Machine-learning estimates, not calculations

Task: estimate the surrogate r2SCAN+rVV10 result for hexagonal Ru (10-10) on tetragonal Nb5Te4 (110).
Answer: work of separation per unit area 2.6 J/m²

Q: What does surrogate r2SCAN+rVV10 give for orthorhombic BaPd (010) on monoclinic ZrS3 (001) (remark: this method failed a lab check: work of separation)?
A: The work of separation per unit area is 1.2 J/m².